- non-crystalline silicon strontium oxide (Si<sub>0.88</sub>Sr<sub>0.12</sub>O<sub>1.88</sub>): ML-r2SCAN+rVV10 (remark: a learned potential made the glass) Young's modulus 64 GPa
- Bi<sub>2</sub>In<sub>4</sub>Mg<sub>3</sub>Pt<sub>6</sub>Sb<sub>3</sub> (Fm-3m): ML-r2SCAN, quasi-harmonic to first order mean linear thermal expansion at 300 K by r2SCAN 12.3 10⁻⁶/K